Calculated results with some random noise added

HfSiO4 (I41/amd), interstitial nickel diffusion, zircon-type, charge 0 by approximate HSE06 → energy barrier for diffusion (excluding formation) (along [0 0 1]) 0.34 eV